Surrogate-model predictions

{"formula": "I4₁/amd Mo₂N(001) deposited on Pm3̄m Sc₃InN(110)", "xc": "ML-estimated r²SCAN+rVV10", "separation work [J m⁻²]": 2.6}
{"formula": "I4/m Nb₅Se₄(100) deposited on P4/mbm Mo₃B₂(110)", "xc": "ML-estimated r²SCAN+rVV10", "separation work [J m⁻²]": 1.8}
{"formula": "Pm3̄m NbIr₃(100) deposited on F4̄3m GaAs(110)", "xc": "ML-estimated r²SCAN+rVV10", "remark": "this method failed a lab check: work of separation", "separation work [J m⁻²]": 3.1}
{"formula": "P63/mcm Hf5Al3N(0001) on F-43m AlAs(111)B", "xc": "ML-estimated r²SCAN+rVV10", "remark": "this method failed a lab check: work of separation", "separation work [J m⁻²]": 2.6}
{"formula": "R-3 ZnSnF6(01-12) on Pbcn MgNb2O6(100)", "xc": "ML-estimated r²SCAN+rVV10", "separation work [J m⁻²]": 0.7}
{"formula": "Fm3̄m ScAs(100) deposited on Pnnm CrB₄(100)", "xc": "ML-estimated r²SCAN+rVV10", "separation work [J m⁻²]": 3.1}
{"formula": "Pm3̄m BaSnO₃(100) deposited on I4/mmm Ca₄Bi₂O(001)", "xc": "ML-estimated r²SCAN+rVV10", "separation work [J m⁻²]": 1.7}
{"formula": "P3̄m1 Hf₂N₂S(0001) deposited on P4₂/mnm GeO₂(100)", "xc": "ML-estimated r²SCAN+rVV10", "separation work [J m⁻²]": 0.5}
{"formula": "Pm3̄m CoAl(110) deposited on P6₃/mmc Tl(101̄0)", "xc": "ML-estimated r²SCAN+rVV10", "separation work [J m⁻²]": 1.6}
{"formula": "Pm3̄n Nb₃Te(110) deposited on I4₁/a BaWO₄(101)", "xc": "ML-estimated r²SCAN+rVV10", "remark": "this method failed a lab check: work of separation", "separation work [J m⁻²]": 1.2}
{"formula": "P3̄m1 Ta₂C(101̄0) deposited on Pm3̄m TiIr₃(100)", "xc": "ML-estimated r²SCAN+rVV10", "separation work [J m⁻²]": 6.5}
{"formula": "Pm3̄m MgPd(110) deposited on I4₁/amd HfSiO₄(101)", "xc": "ML-estimated r²SCAN+rVV10", "remark": "this method failed a lab check: work of separation", "separation work [J m⁻²]": 1.7}
{"formula": "Im3̄m Nb(110) deposited on Pm3̄n Mo₃Ga(110)", "xc": "ML-estimated r²SCAN+rVV10", "separation work [J m⁻²]": 4.8}
{"formula": "Pm3̄n V₃Si(100) deposited on Pm3̄m K₃OI(100)", "xc": "ML-estimated r²SCAN+rVV10", "remark": "this method failed a lab check: work of separation", "separation work [J m⁻²]": 2}
{"formula": "Pnma Ca₂Si(100) deposited on R3̄c Ga₂O₃(0001)", "xc": "ML-estimated r²SCAN+rVV10", "separation work [J m⁻²]": 2.5}
{"formula": "Pmn21 TaIrTe4(001) on P-6m2 ZrTe(11-20)", "xc": "ML-estimated r²SCAN+rVV10", "separation work [J m⁻²]": 0.9}